Surrogate-model predictions

## corundum (Al2O3), complex of sodium substituting for aluminum and silicon in place of one aluminum atom
ML-HSE06 results
pair binding energy for a Fermi level at the conduction band's bottom: -0.8 eV

## bulk 2H-MoS2, Sr replacing a Mo atom next to Te in place of one S atom
estimated HSE06 results
binding energy (positive if they attract) (Sr_Mo(0) + Te_S(0) + h⁺ → Sr_Mo–Te_S(+1)): 0.66 eV

## bulk hexagonal BN, Ca on B's site next to F on N's site
ML-HSE06 results
remark: shallow levels aren't counted
energy of the +1/0 transition below the conduction band bottom: 1.72 eV

## monoclinic HfO2, Cr_i interstitial beside In replacing a Hf atom
estimated HSE06 results
remark: shallow levels aren't counted
thermodynamic +3/+2 level above the valence band: 1.36 eV